Approximate values from a learned model for real and hypothetical materials (not calculations)

We ran ML-r2SCAN+rVV10 on VAsH16N6O4 [P-1] and found that its hole effective mass mh* is 19.3 m₀.

We ran ML-r2SCAN+U on B2Bi2Co2Li2O14Ti3 [Cc] and found that its hole effective mass mh* is 10.6 m₀.

We ran ML-r2SCAN+rVV10 on Al5LiTe8 [C2] and found that its hole effective mass mh* is 0.88 m₀.

When B2F8InK [P-3] is calculated with ML-r2SCAN meta-GGA, the hole effective mass mh* is 6.0 m₀.

When O11Ti3V2 [C2] is calculated with ML-r2SCAN+U, the hole effective mass mh* is 3.9 m₀.

When FH4P [Fmm2] is calculated with ML-r2SCAN+rVV10, the hole effective mass mh* is 1.98 m₀.

When Ba5O12SrTe2 [P-1] is calculated with ML-r2SCAN+rVV10, the hole effective mass mh* is 6.5 m₀.

We ran ML-r2SCAN meta-GGA on K4N2Sr [R-3m] and found that its hole effective mass mh* is 4.7 m₀.

When CaCu4O8Zn3 [Pmmm] is calculated with ML-r2SCAN meta-GGA, the hole effective mass mh* is 0.95 m₀.

We ran ML-r2SCAN+rVV10 on RbBr·H2O [Pmma] and found that its hole effective mass mh* is 3.09 m₀.

We ran ML-r2SCAN+rVV10 on O2Pd [Cmce] and found that its hole effective mass mh* is 3.7 m₀.

We ran ML-r2SCAN+rVV10 on Ba5I6S2 [C2/m] and found that its hole effective mass mh* is 4.2 m₀.

We ran ML-r2SCAN+rVV10 on BaS8Br2 [C2/c] and found that its hole effective mass mh* is 2.38 m₀.

When NaLuSi2O5·2H2O [C2/c] is calculated with ML-r2SCAN meta-GGA, the hole effective mass mh* is 6.5 m₀.

When LaGaTeO6 [P-31c] is calculated with ML-r2SCAN meta-GGA, the hole effective mass mh* is 5.0 m₀.

When Ba3O18P4Ta2 [P-1] is calculated with ML-r2SCAN meta-GGA, the hole effective mass mh* is 14.6 m₀.

When Br7Cs3Mn [P4/mbm] is calculated with ML-r2SCAN+U+rVV10, the hole effective mass mh* is 2.56 m₀.

When CaSeSrTe [Pmm2] is calculated with ML-r2SCAN+rVV10, the hole effective mass mh* is 0.59 m₀.

When C14H8I5O3PS [P-1] is calculated with ML-r2SCAN+rVV10, the hole effective mass mh* is 4.5 m₀.

When C8HKN4O2 [P2_1/c] is calculated with ML-r2SCAN+rVV10, the hole effective mass mh* is 5.2 m₀.

When BaCs2Nb2O7 [Fmm2] is calculated with ML-r2SCAN meta-GGA, the hole effective mass mh* is 3.7 m₀.

When DyTe2H6C6O6F7 [P-1] is calculated with ML-r2SCAN+rVV10, the hole effective mass mh* is 4.0 m₀.

When CeS6Sb2Tl2 [C2/m] is calculated with ML-r2SCAN+rVV10, the hole effective mass mh* is 0.79 m₀.

We ran ML-r2SCAN+rVV10 on Cl11Cs3Cu2 [P2_1/c] and found that its hole effective mass mh* is 9.4 m₀.